These calculated values have been blurred a little, so none is exact

Crystal, Space group, Case, Method, Remark, Result
monoclinic HfO2, P21/c, substitutional S on the O sublattice next to a Ti_Hf substitution, approximate HSE06, S_O–Ti_Hf(+6) may not be converged; the host may rearrange around S_O–Ti_Hf(+6), +6/+4 thermodynamic level (from VBM) 0.93 eV
4H-SiC, P63mc, Cl on C's site next to Ga on Si's site, approximate HSE06, -, location of ε(+2/+1) above the valence band edge 2.08 eV
monoclinic ZrO2, P21/c, Ti on Zr's site next to interstitial F, approximate HSE06, Ti_Zr–F_i(+1) can rearrange into a lower defect; Ti_Zr–F_i(+1) is lower with its parts further apart; the host may rearrange around Ti_Zr–F_i(+1); a lower state of Ti_Zr–F_i(+1) may be missing; the host may rearrange around Ti_Zr–F_i(0); Ti_Zr–F_i can rearrange into a lower defect, +1/0 thermodynamic level (from VBM) 0.21 eV
alpha-Al2O3, R-3c, 1NN complex of La occupying one Al site with the H_i defect, approximate HSE06, -, transition level above valence band (+1/-1) 5.56 eV
wurtzite AlN, -, Ca_Al-Sc_Al complex, approximate HSE06, -, E(0/-1) − E_VBM 1.27 eV